Q: What does ML-r2SCAN+rVV10 give for LaSe5 (Cmcm)?
A: The color coordinate L* is 78.8.